Estimated by a model fitted to DFT

The nearest-neighbour configuration of one W atom in place of a host Y atom and Si occupying one Y site in bixbyite Y2O3 was studied in estimated HSE06 (remark: shallow levels aren't counted), where its transition level for +2/+1 relative to the VBM equals 4.3 eV.

Within estimated HSE06, a Cl atom occupying an O site paired with a F_O substitution in θ-Al2O3 is found to have an equilibrium binding energy at the valence band's top of -0.28 eV.

A complex of As at an O site and a Zn atom at an interstitial site in wurtzite ZnO was studied in ML-estimated HSE06 (remark: shallow levels aren't counted), where its position of the +3/+2 level above the VBM equals 0.02 eV.

Ge on Hf's site next to Si on Hf's site in hafnon, HfSiO4 was studied in ML-HSE06, where its complex binding energy for total charge 0 equals 0.29 eV.

Cu_Si bound to a nearest-neighbour Si vacancy with charge -2 in SiC (P63mc) (4H) was studied in ML-estimated r2SCAN, where its energy barrier for diffusion (excluding formation) equals 3.29 eV.

Within ML-HSE06, the Cu_Zn-Li_Zn complex in sphalerite ZnSe (remark: shallow levels aren't counted) is found to have a -1/-2 level, VBM-referenced of 1.03 eV.

Within ML-HSE06, Te on O's site next to interstitial Cu in rutile SnO2 is found to have a binding energy (Fermi level at the conduction band's bottom) of 0.52 eV.

Within estimated HSE06, O on Hf's site next to Zn on Zr's site in HfZrO4 (Pc) (an ordered alloy) (remark: shallow levels aren't counted) is found to have a +2/+1 level relative to the VBM of 0.9 eV.